According to ML-r²SCAN, La3Lu on amorphous Al2O3 (remark: a learned potential made the glass; this method failed a lab check) has an effective work function of 3.4 eV.

At the ML-r²SCAN level, the crystalline TaZnN2/HfO2 interface (remark: a learned potential made the glass; this method failed a lab check) shows an effective work function of 4.0 eV.

According to ML-r²SCAN, the BeSi3/SiO2 interface (remark: a learned potential made the glass; this method failed a lab check) has an effective work function of 4.0 eV.

At the ML-r²SCAN level, the TiSr/Al2O3 interface (remark: a learned potential made the glass; this method failed a lab check) shows an effective work function of 3.3 eV.

At the ML-r²SCAN level, the largely disordered Lu3Ir/Al2O3 interface, with 2 O/nm² at the interface (remark: a learned potential made the glass; this method failed a lab check) shows an effective work function of 3.3 eV.

According to ML-r²SCAN, the crystalline Ru3Hf/ZrO2 interface (remark: a learned potential made the glass; this method failed a lab check) has an effective work function of 4.1 eV.

According to ML-r²SCAN, the La3Sb/SiO2 interface (remark: a learned potential made the glass; this method failed a lab check) has an effective work function of 3.1 eV.

According to ML-r²SCAN, Sn3Pb on amorphous ZrO2 (remark: a learned potential made the glass; this method failed a lab check) has an effective work function of 4.2 eV.

According to ML-r²SCAN, the MoRh/Al2O3 interface (remark: a learned potential made the glass; this method failed a lab check) has an effective work function of 4.4 eV.

According to ML-r²SCAN, the TiMo/Al2O3 interface (remark: a learned potential made the glass; this method failed a lab check) has an effective work function of 3.8 eV.

According to ML-r²SCAN, the crystalline Mo3WN4/Al2O3 interface, with 7 O/nm² at the interface (remark: a learned potential made the glass; this method failed a lab check) has an effective work function of 5.8 eV.

According to ML-r²SCAN, the crystalline Tc3Al/SiO2 interface (remark: a learned potential made the glass; this method failed a lab check) has an effective work function of 4.4 eV.

At the ML-r²SCAN level, the Ru3Cu/Al2O3 interface, with 2 O/nm² at the interface (remark: a learned potential made the glass; this method failed a lab check) shows an effective work function of 4.8 eV.

According to ML-r²SCAN, crystalline Mo3SnN4 on amorphous Al2O3 (remark: a learned potential made the glass; this method failed a lab check) has an effective work function of 4.0 eV.

According to ML-r²SCAN, the Mn3Ta/SiO2 interface (remark: a learned potential made the glass; this method failed a lab check) has an effective work function of 4.1 eV.

At the ML-r²SCAN level, the largely disordered Zr3Ni/ZrO2 interface (remark: a learned potential made the glass; this method failed a lab check) shows an effective work function of 3.6 eV.

At the ML-r²SCAN level, Os3Ta on amorphous Al2O3 with 2 O/nm² between them (remark: a learned potential made the glass; this method failed a lab check) shows an effective work function of 4.5 eV.

According to ML-r²SCAN, the crystalline Ta3Au/ZrO2 interface (remark: a learned potential made the glass; this method failed a lab check) has an effective work function of 3.8 eV.

According to ML-r²SCAN, the IrZr/Al2O3 interface, with 7 O/nm² at the interface (remark: a learned potential made the glass; this method failed a lab check) has an effective work function of 4.2 eV.

At the ML-r²SCAN level, the largely disordered SrZr/Al2O3 interface, with 7 O/nm² at the interface (remark: a learned potential made the glass; this method failed a lab check) shows an effective work function of 3.0 eV.

At the ML-r²SCAN level, the Ga3Zr/HfSiO4 interface, with 2 O/nm² at the interface (remark: a learned potential made the glass; this method failed a lab check) shows an effective work function of 4.4 eV.

According to ML-r²SCAN, the BePb/ZrO2 interface (remark: a learned potential made the glass; this method failed a lab check) has an effective work function of 3.7 eV.

At the ML-r²SCAN level, the Au3Fe/SiO2 interface (remark: a learned potential made the glass; this method failed a lab check) shows an effective work function of 4.7 eV.

According to ML-r²SCAN, the Ba3Ta/HfO2 interface (remark: a learned potential made the glass; this method failed a lab check) has an effective work function of 3.2 eV.

At the ML-r²SCAN level, the Cd3Ti/Al2O3 interface, with 7 O/nm² at the interface (remark: a learned potential made the glass; this method failed a lab check) shows an effective work function of 4.6 eV.

At the ML-r²SCAN level, the Fe3Sr/HfO2 interface (remark: a learned potential made the glass; this method failed a lab check) shows an effective work function of 3.3 eV.

According to ML-r²SCAN, the largely disordered LaRe/HfSiO4 interface (remark: a learned potential made the glass; this method failed a lab check) has an effective work function of 3.6 eV.

According to ML-r²SCAN, the crystalline Zr3HfC4/Al2O3 interface, with 4.5 O/nm² at the interface (remark: a learned potential made the glass; this method failed a lab check) has an effective work function of 3.7 eV.

According to ML-r²SCAN, the MoSb/ZrO2 interface (remark: a learned potential made the glass; this method failed a lab check) has an effective work function of 4.5 eV.

According to ML-r²SCAN, the Ba3Rh/HfSiO4 interface (remark: a learned potential made the glass; this method failed a lab check) has an effective work function of 3.6 eV.

According to ML-r²SCAN, the crystalline HfTiN2/HfO2 interface (remark: a learned potential made the glass; this method failed a lab check) has an effective work function of 3.5 eV.

According to ML-r²SCAN, crystalline Fe on amorphous ZrO2 with 7 O/nm² between them (remark: a learned potential made the glass; this method failed a lab check) has an effective work function of 4.9 eV.